* GdCsSiS4 (P212121, no. 19): ML-r2SCAN energy of cohesion 4.70 eV/atom